Neural-network predictions for real and hypothetical materials.

* ScPdAl (Pnma): ML-r²SCAN Im(ε) at 633 nm 19.1
* MgGa4PdRh9 (C2/c): ML-r²SCAN Im(ε) at 633 nm 27.0
* Mg2Rh3Zn4 (C2/m): ML-r²SCAN Im(ε) at 633 nm 16.0
* Sc6GeTe3Se2 (C2/m): ML-r²SCAN Im(ε) at 633 nm 8.9
* PtIn4 (I4/mmm): ML-r²SCAN Im(ε) at 633 nm 19.7
* Hf2PdBi (P21/m): ML-r²SCAN Im(ε) at 633 nm 17.0
* Y2Ga2GeSi (Amm2): ML-r²SCAN Im(ε) at 633 nm 25.3
* Ca2Zr4Ta4C9 (R-3m): ML-r²SCAN Im(ε) at 633 nm 9.6
* Sn2PS (R-3m): ML-r²SCAN Im(ε) at 633 nm 37.9
* Y5PtGa2 (Pbam): ML-r²SCAN Im(ε) at 633 nm 16.1
* Sr2ThAl9Cu6 (P3): ML-r²SCAN Im(ε) at 633 nm 24.8
* Hf5Ir2Sb (I4/mcm): ML-r²SCAN Im(ε) at 633 nm 18.4
* Sr2PtAu3Ge4 (P-4m2): ML-r²SCAN Im(ε) at 633 nm 11.7
* Ni4Pt5Zn (P4/mmm): ML-r²SCAN Im(ε) at 633 nm 22.2
* Sc3Ni2Al (Fd-3m): ML-r²SCAN Im(ε) at 633 nm 21.1
* YSc2S4 (C2/m): ML-r²SCAN Im(ε) at 633 nm 1.0